Estimates for ideal, clean interfaces

## Rh₂S₃ (100)/Mg₃NF₃ (100) junction
ML-r²SCAN+rVV10 results
interfacial work of separation: 1 J m-2

## Tc (0001)/V₃S (101) junction
ML-r²SCAN+rVV10 results
interfacial work of separation: 4.42 J m-2

## R-3m HgIn(10-14) on P63/mmc Ti(10-10)
ML-r²SCAN+rVV10 results
interfacial work of separation: 2.72 J m-2

## P4/nmm LaOBr(001) on F-43m CdSe(110)
ML-r²SCAN+rVV10 results
interfacial work of separation: 0.31 J m-2